Estimated by a model fitted to DFT

monoclinic ZrO2 [P21/c], As on O's site next to Cl on O's site / ML-estimated HSE06 / neutral complex dissociation energy: 3.04 eV